formula	space group	case	functional	remark	result
Zn15.2In12.3Sn9.9Ga3.7O58.9 glass	-	-	ML-r²SCAN	a learned potential made the glass	dielectric constant κ (static) 14.8
tetragonal Ba2P4Ir3Ru	#139	-	ML-r²SCAN	without LO-TO splitting	top zone-centre optical mode 403 1/cm
monoclinic Rb2Ti2O5	#12	-	ML-HSE	without LO-TO splitting	top zone-centre optical mode 896 1/cm
Nb24.2Ti9.4O40.5N25.9 glass	-	-	ML-r2SCAN+rVV10	a learned potential made the glass	formation energy relative to the pure elements -2.26 eV/atom
trigonal KBiPbCl3F3	#163	-	ML-r2SCAN+rVV10	-	hole effective mass mp* 2.86 m0
cubic Pb(SeO3)2	#205	-	ML-r²SCAN	-	electronic part of the relative permittivity (εel) 3.63
orthorhombic Lu2ZrO5	#63	interstitial B atom (B_i), growth conditions giving the lowest defect formation energy	ML-r2SCAN with HSE06 band edges	further charges may be stable	formation energy with the Fermi level at midgap 0.03 eV
hexagonal NaTaS2	#187	(20-23) surface plane	ML-r2SCAN+rVV10	-	IP 3.47 eV
monoclinic CsSi2As3	#15	-	ML-HSE	-	predicted band gap Eg 1.37 eV
3R-RuS2 bilayer	-	-	ML-r2SCAN+rVV10	this method failed a lab check	interfacial work of separation 0.445 J/m^2
huntite-type SmGa3(BO3)4	-	-	ML-r²SCAN	-	me* 0.83 m0
orthorhombic VFeB3	#24	(011) surface plane	ML-RPBE	-	energy of nitrogen adsorption with the revised Perdew–Burke–Ernzerhof (RPBE) functional -0.78 eV